Estimates, from a fitted model

# ML-estimated E_g [eV]
VY7O13 | 3.15
ZnFeS8Mo3 | 0.78
MgGeP2 (F-43m) | 2.07
MgP2PbO7 (P21/c) | 5.09
Ca2SbCoO6 | 1.93
strontium orthogermanate (Sr2GeO4) | 5.08
Cu3LiH3S5 | 1.56
K4Pt2Te11 (Pca21) | 0.78